## Pd2Ru (#139)
ML-r²SCAN results
ρ × λ (worst axis): 9.2 ×10⁻¹⁶ Ω m²

## YRh3O6 (#65)
ML-r²SCAN results
ρ × λ (worst axis): 81 ×10⁻¹⁶ Ω m²

## Y3NP2 (#71)
ML-r²SCAN results
ρ × λ (worst axis): 333 ×10⁻¹⁶ Ω m²

## Sr3PtAu (#14)
ML-r²SCAN results
ρ × λ (worst axis): 48.4 ×10⁻¹⁶ Ω m²